Estimated by a model fitted to DFT

tetragonal zirconia (P42/nmc, #137), migration of the iron interstitial, q = +1
functional: surrogate r2SCAN
migration barrier: 1.95 eV

wurtzite AlN (P63mc), B on Al's site next to Ga on N's site
functional: ML-HSE06
E_b for E_F at the CBM (isolated defects minus complex): 1.44 eV

4H-silicon carbide (P63mc, #186), (Mg_Si–B_Si) defect complex
functional: ML-estimated HSE06
E_b for B_Si (q = -1) + Mg_Si (q = -1) -> (B_Si-Mg_Si) (q = -2) (isolated defects minus complex): -0.02 eV

α-alumina, (Te_O–Si_Al) defect complex
functional: surrogate HSE06
remark: shallow levels aren't counted
(1-/2-) CTL above the VBM: 7.68 eV

wurtzite GaN (P63mc), Cl on N's site next to O on N's site
functional: ML-predicted HSE06
E_b for neutral pair from neutral constituents (isolated defects minus complex): 0.27 eV

zirconium silicate (ZrSiO4) (I41/amd, #141), (Mo_Zr–As_Zr) defect complex
functional: estimated HSE06
remark: shallow levels aren't counted
(1-/2-) CTL below the CBM: 1.09 eV

anatase titanium dioxide (I41/amd, #141), (Ge_Ti–Fe_Ti) defect complex
functional: ML-estimated HSE06
remark: shallow levels aren't counted
(1+/0) CTL above the VBM: 1.15 eV

indium phosphide (InP), (Ta_In–Cu_In) defect complex
functional: surrogate HSE06
E_b for E_F at the VBM (isolated defects minus complex): 0.48 eV